Machine-learning estimates, not calculations

## fluorite-type DyH2(110) deposited on cubic YIr2(110)
ML-predicted r2SCAN+rVV10 results
work of separation: 3.03 J/m2